Machine-learning estimates, not calculations

- monoclinic HfO2, In_Hf-Fe_i pair: surrogate HSE06 fixed-charge binding energy (q = -2) 0.19 eV